Properties predicted by machine learning for possibly hypothetical materials (not first-principles results):

amorphous TaO<sub>1.55</sub>N<sub>0.63</sub> | ML-r2SCAN+rVV10 (remark: a learned potential made the glass) | Young's modulus 125 GPa
GaAs0.375Sb0.625/Si0.46875Ge0.53125 on GaAs(110) | ML-HSE06+SOC (remark: this method failed a lab check) | hole barrier from the first layer into the second 0.5 eV
C15H13TeAu2Se (C2) | ML-r2SCAN+rVV10 | mean electron effective mass 2.4 m_e
CoN (P4<sub>2</sub>/mmc) | ML-r2SCAN meta-GGA (remark: without LO-TO splitting) | highest zone-center phonon frequency 823 cm-1
amorphous Al52Mg27Y21 oxynitride with 12% N | ML-r2SCAN+rVV10 (remark: a learned potential made the glass) | formation energy -3.0 eV/atom
Pm-3n Nb3Sn(111) on Pm-3m KTaO3(100) | ML-r2SCAN+rVV10 (remark: this method failed a lab check) | work of separation 1.4 J/m²
InP/In<sub>0.4375</sub>Al<sub>0.3125</sub>Ga<sub>0.25</sub>As heterojunction, strained to InP (001) | ML-HSE06+SOC (remark: this method failed a lab check) | electron barrier from the first layer into the second 0.0 eV
V<sub>12</sub>CrIn<sub>3</sub> (Pmmm) | ML-r2SCAN meta-GGA | formation energy 0.0 eV/atom
P4/nmm LaCuOSe(100) on P3121 AlAsO4(01-12) | ML-r2SCAN+rVV10 (remark: this method failed a lab check) | work of separation 1.2 J/m²
monolayer BiOBr on PdBi2 | ML-r2SCAN+rVV10 | unrelaxed work of separation 0.3 J/m²
Tl2BaSnTe4 (Pnma) | ML-r2SCAN+rVV10 | formation energy -0.7 eV/atom
amorphous As14Si15Te71 | ML-r2SCAN+D3 (remark: a learned potential made the glass) | predicted gap without tail states 1.1 eV
Sc<sub>9</sub>Cu<sub>6</sub>SiRh<sub>3</sub> (Fmmm) | ML-r2SCAN meta-GGA | plasma frequency 3.3 eV
FeTe<sub>3</sub> (110) surface (Im-3m) | ML-r2SCAN+rVV10 | work function 4.8 eV
VRh3 on CdZnTe2(001) | ML-r2SCAN with HSE06 band edges (remark: this method failed a lab check) | electron barrier 0.9 eV
Cr<sub>8</sub>Al<sub>2</sub>Bi (C2/m) | ML-r2SCAN meta-GGA | predicted band gap 0.0 eV